Estimates, from a fitted model

ML-estimated high-frequency dielectric constant
MnBi₀.₀₇Sb₁.₉₃Te₄ | 30.3
GeC | 7.3
Li₇As₃Se₁₁ | 5.8
Lu₁.₈₄Nd₀.₁₆O₃ | 3.65
Ti₆O₁₃ | 6.3
NbNdS₄ | 8.9
Ca₀.₉Mg₀.₁S | 4.56
ZrBr₄ | 3.77
Sn₂Li₃Br₇ | 4.43
SbN | 10.3
Hg₂(BO₃)(OH)·H₂O | 3.38
TbPO3 | 3.49
NiFeLa₂O₆ | 6.3
Te₀.₇Se₀.₃ | 19.4
Cd₀.₉₄Fe₀.₀₆O | 5.2
Al₀.₉In₀.₁N | 4.34
SmTiVO6 | 4.67
GeGaTe₂ | 12.8
P4/nmm SrMnAsO | 8.4
GaKS₂ | 4.07
tetragonal K₀.₈₅Li₀.₁₅N₁.₈₇ (I4/mmm, No. 139) | 2.64
BrLiO3 | 3.01
Ge₂Sb₂Te₄S | 32.2
cubic Hf₂Sm₂O₇ (Fd3̄m, No. 227) | 4.17
Cd₁₂MgK₇P₁₁ | 8.5
Bi₂Sn₂O₇ | 5.2
Hg₃CsI₄ | 4.91
ZnCr2S3.75Se0.25 | 7.2
Cd0.85Zn0.15As2 | 11.0
orthorhombic H₂P₃O₈ (Pnma, No. 62) | 2.41
K₂N₂Sn | 4.24
FeAs1.59Se0.41 | 20.3